{"compound": "Al₃Na₄Ge₃O₁₂I sodalite", "method": "ML-r2SCAN", "static permittivity": 5.29}
{"compound": "In₄LuTm₃Ge₂S₁₄", "space_group": "#148", "method": "ML-r2SCAN", "static permittivity": 25.0}